# Learned estimates of DFT results for real and hypothetical materials (not first-principles results)

With ML-r2SCAN+rVV10 with HSE06 band edges, we obtain for cubic CeO2(111) grown on tetragonal Sr2TiO4(001) a valence band offset ΔEv (positive if lower in Sr2TiO4) of -0.93 eV.

With ML-r2SCAN+rVV10 with HSE06 band edges, we obtain for cubic K2SnCl6(100) grown on α-BiTaO4(110) a valence band offset ΔEv (positive if lower in BiTaO4) of -0.10 eV.

With ML-r2SCAN+rVV10 with HSE06 band edges, we obtain for hexagonal GdInO3(10-10) grown on zinc-blende AlN(100) (remark: 4f levels left out) a valence band offset ΔEv (positive if lower in AlN) of -1.15 eV.

Calculations on monoclinic HfZrO4(001) [ferroelectric hafnia (100)] grown on tetragonal BaSrTi2O6(110) [perovskite (100)] with ML-r2SCAN+rVV10 with HSE06 band edges yield a valence band offset ΔEv (positive if lower in BaSrTi2O6) of -0.73 eV.

Calculations on cubic SnTe(100) grown on trigonal Pr2O3(01-11), fit 2 with ML-r2SCAN+rVV10 with HSE06 band edges (remark: 4f levels left out) yield a valence band offset ΔEv (positive if lower in Pr2O3) of 3.05 eV.

With ML-r2SCAN+rVV10 with HSE06 band edges, we obtain for cubic CsF(100) grown on orthorhombic KAuO2(011) a valence band offset ΔEv (positive if lower in KAuO2) of -1.86 eV.

Calculations on Pnma Sr3SiO(010) on F-43m CdS(110) with ML-r2SCAN+rVV10 with HSE06 band edges yield a valence band offset ΔEv (positive if lower in CdS) of 2.11 eV.

Calculations on cubic CsCl(110) grown on cubic RbCaF3(100) with ML-r2SCAN+rVV10 with HSE06 band edges yield a valence band offset ΔEv (positive if lower in RbCaF3) of 2.12 eV.

With ML-r2SCAN+rVV10 with HSE06 band edges, we obtain for cubic PbTe(100) grown on tetragonal ZnGeAs2(100) a valence band offset ΔEv (positive if lower in ZnGeAs2) of -0.25 eV.

Calculations on monoclinic BiO2(100) grown on cubic CdSe(110) with ML-r2SCAN+rVV10 with HSE06 band edges yield a valence band offset ΔEv (positive if lower in CdSe) of -1.22 eV.

Calculations on orthorhombic Sr3Sn2O7(100) grown on orthorhombic ScAlN2(010) [wurtzite (10-10)] with ML-r2SCAN+rVV10 with HSE06 band edges yield a valence band offset ΔEv (positive if lower in ScAlN2) of -2.18 eV.

Calculations on zircon-type HfSiO4(100) grown on rhombohedral Ga2O3(01-12) with ML-r2SCAN+rVV10 with HSE06 band edges yield a valence band offset ΔEv (positive if lower in Ga2O3) of -0.37 eV.

With ML-r2SCAN+rVV10 with HSE06 band edges, we obtain for cubic SrO(100) grown on Al2N5(121) (I4/m) a valence band offset ΔEv (positive if lower in Al2N5) of -0.90 eV.

Calculations on monazite NdPO4(001) grown on tetragonal SnO2(110) with ML-r2SCAN+rVV10 with HSE06 band edges (remark: 4f levels left out) yield a valence band offset ΔEv (positive if lower in SnO2) of -0.39 eV.

With ML-r2SCAN+rVV10 with HSE06 band edges, we obtain for cubic BaTe(100) grown on emplectite BiCuS2(100) a valence band offset ΔEv (positive if lower in BiCuS2) of 0.03 eV.

Calculations on orthorhombic CaSO4(001) grown on cubic Ge(110) with ML-r2SCAN+rVV10 with HSE06 band edges yield a valence band offset ΔEv (positive if lower in Ge) of -4.17 eV.